Calculated results with some random noise added

formula  symmetry  case  functional  remark  result
polar orthorhombic HfO2  -  one Y atom in place of a host Hf atom directly beside the Si_Hf substitutional defect  approximate HSE06  the host may rearrange around Si_Hf–Y_Hf(+1)  charge transition level (+1/0) below the conduction band minimum 5.62 eV
zinc-blende InP  -  Mg on In's site next to P on In's site  approximate HSE06  -  energy gain upon Mg_In(-1) + P_In(0) → Mg_In–P_In(-1) 0.63 eV
β-Ga2O3  -  Cl on O's site next to N on O's site  approximate HSE06  -  energy lowering upon pairing, Cl_O(+1) + N_O(0) → Cl_O–N_O(+1) 0.14 eV
4H-SiC  P63mc  F occupying one C site and the C_Si substitutional defect side by side  approximate HSE06  -  transition level for +3/+2 relative to the VBM 0.75 eV
wurtzite GaN  -  complex of Mn at a Ga site and a Zn_Ga substitution  approximate HSE06  -  energy of the +1/0 transition below the conduction band bottom 2.13 eV
hafnon, HfSiO4  -  nearest-neighbor pair of N on the O site and B at a Si site  approximate HSE06  -  binding energy (positive if they attract) (Fermi level at mid-gap) -0.57 eV
θ-Al2O3  -  silicon atom occupying an aluminum site paired with an aluminum vacancy  approximate HSE06  the host may rearrange around Si_Al–v_Al(0)  binding energy, neutral complex from neutral partners 5.34 eV
CoSi2  Fm-3m, cubic  diffusion of cobalt-site vanadium via cobalt vacancies, fluorite-type  approximate r²SCAN  The search reached its limit of time before it had tried every likely hop, so a lower path is likelier than usual  migration barrier for 3D percolation 3.15 eV
monoclinic ZrO2  P21/c  Hf on the Zr sublattice directly beside a vacant O site  approximate HSE06  -  binding energy (positive if they attract) (Hf_Zr(0) + v_O(+1) → Hf_Zr–v_O(+1)) 0.23 eV
h-BN  -  single O atom replacing N and the V_B defect side by side  approximate HSE06  -  (-1/-2) level measured from the valence band maximum 4.44 eV
β-Si3N4  -  nearest-neighbour configuration of substitutional P on the Si site and an interstitial O atom  approximate HSE06  -  binding energy (positive if they attract) (between neutral defects) 3.31 eV
alpha-quartz SiO2  P3221  complex of B at a Si site and Hf at a Si site  approximate HSE06  -  ε(0/-1) referenced to the valence band edge 2.18 eV